Q: What does ML-r2SCAN give for Ba3PdAg [Cmcm]?
A: The absorption of a small sphere in water (700 to 1350 nm) is 10 μm²/μm³.

Q: What does ML-r2SCAN give for Mo1 Rh3 Zn2 [P4/mmm]?
A: The transverse sound speed is 3.0 km/s.

Q: What does ML-r2SCAN give for Pm3Au5 [P-62m]?
A: The transverse sound speed is 1.4 km/s.

Q: What does ML-r2SCAN give for Hf4MnCu [P4/mmm]?
A: The mean sound speed is 2.3 km/s.